Estimated by a model fitted to DFT

When trigonal Ti2O(10-10) with a tetragonal Hf2Si(001) overlayer is calculated with ML-estimated r²SCAN+rVV10, the work of separation is 4.2 J m-2.
When orthorhombic HfSi(210) with a cubic YB12(100) overlayer is calculated with ML-estimated r²SCAN+rVV10, the work of separation is 3.5 J m-2.
When Pa-3 CuS2(100) on F-43m NbFeSb(110) is calculated with ML-estimated r²SCAN+rVV10 (remark: this method failed a lab check: work of separation), the work of separation is 2.2 J m-2.
We ran ML-estimated r²SCAN+rVV10 on Pm-3m LaCd(100) on Fm-3m LaTe(100) and found that its work of separation is 1.1 J m-2.
We ran ML-estimated r²SCAN+rVV10 on the interface between Rh(001) and TiAl-terminated Ti3AlC(111) (antiperovskite type) (remark: this method has passed no lab check, and failed one on pairs that react) and found that its work of separation is 6.1 J m-2.
When hexagonal Nb4AlC3(0001) with a hexagonal YCo5(10-10) overlayer is calculated with ML-estimated r²SCAN+rVV10, the work of separation is 4.7 J m-2.
We ran ML-estimated r²SCAN+rVV10 on orthorhombic MgSiN2(100) with a hexagonal NbGe2(10-10) overlayer (remark: this method failed a lab check: work of separation) and found that its work of separation is 2.4 J m-2.
We ran ML-estimated r²SCAN+rVV10 on hexagonal YSi2(10-11) with a tetragonal CuAu(101) overlayer and found that its work of separation is 2.1 J m-2.
When the interface between AgMg(110) and Mo2N(001) (anti-anatase type) is calculated with ML-estimated r²SCAN+rVV10 (remark: this method has passed no lab check, and failed one on pairs that react), the work of separation is 2.2 J m-2.
When hexagonal NiAs(10-10) with a rhombohedral PtTe(0001) overlayer is calculated with ML-estimated r²SCAN+rVV10, the work of separation is 0.7 J m-2.
When P63/mmc Er(0001) on F-43m YNiSb(110) is calculated with ML-estimated r²SCAN+rVV10 (remark: this method failed a lab check: work of separation), the work of separation is 2.4 J m-2.
We ran ML-estimated r²SCAN+rVV10 on the interface between AgMg(110) and SrMoO4(112) (scheelite type) (remark: this method failed a lab check: a work of adhesion's change between two substrates) and found that its work of separation is 0.7 J m-2.